RuCa<sub>2</sub>Si<sub>2</sub> (C2/m) by ML-DFT (r2SCAN) => permittivity at 633 nm (ε2) 13.3